Machine-learning estimates for known or invented materials (not simulated directly):

With ML-r2SCAN, we obtain for Nb13Pt3 (Amm2, orthorhombic) a shear modulus of 74 GPa.

Calculations on C34H20 (C2) with ML-r2SCAN+rVV10 yield a shear modulus of 5.5 GPa.